Compound	Symmetry	System	Method	Specific surface energy [J/m2]
HgBSbTe (101̄1) surface	R3m	-	ML-r²SCAN+rVV10	0.47
Ti3B4N	R-3m	(0001) surface	ML-r²SCAN+rVV10	3.65
Ca₂YAgSe₄ (110) surface	P2/m	-	ML-r²SCAN+rVV10	0.66
kieserite-type ZnSeO₄·H₂O (111̄) surface	-	-	ML-DFT-r2SCAN	0.38
Ni₅Ge₃P₄Pd (001) surface	Pbca	-	ML-DFT-r2SCAN	1.11
Li3Ir2Rh3	R3m	(0001) surface	ML-DFT-r2SCAN	1.39
PbNiAsO₄ (010) surface	P1̄	-	ML-r²SCAN+rVV10	0.63
V3Tc2	I4/mmm	(103) surface	ML-DFT-r2SCAN	3.44
Li3PrS3	R-3	(3-1-24) surface	ML-DFT-r2SCAN	0.49
Ca₃La₃CoNi₂ (111̄) surface	C2/m	-	ML-DFT-r2SCAN	0.61
Ni₂Pd₄HfRu (100) surface	P4/mmm	-	ML-DFT-r2SCAN	1.99
Sr₃Ta₆Si₄O₂₆ (101̄2) surface	P6̄2m	-	ML-DFT-r2SCAN	1.30
AlInGaP₃ (001) surface	I4̄m2	-	ML-DFT-r2SCAN	1.09
ScSn6Ge24MoTe32	R3m	(11-20) surface	ML-r²SCAN+rVV10	0.46
RbRh₂HgMg₅ (001) surface	I4/mcm	-	ML-DFT-r2SCAN	0.24
LaSmO₃ (112̄0) surface	P3̄m1	-	ML-DFT-r2SCAN	1.01
KBiTaNbO7	Imma	(010) surface	ML-DFT-r2SCAN	0.82
CoDy₄Ge₄ (210) surface	Pnma	-	ML-DFT-r2SCAN	1.23
SrTi2O3	Immm	(001) surface	ML-DFT-PBEsol	1.13
C6N4	P42/mnm	(20-1) surface	ML-DFT-r2SCAN	0.06
Cu₇Ga₃ (510) surface	C2/m	-	ML-DFT-r2SCAN	1.16
YbNi2Rh2	I4/mmm	(114) surface	ML-DFT-r2SCAN	1.89
NaBaSbTcO₆ (100) surface	P4/nmm	-	ML-DFT-r2SCAN	1.16
ZrCd₂Sb₆ (110) surface	I4₁22	-	ML-r²SCAN+rVV10	0.57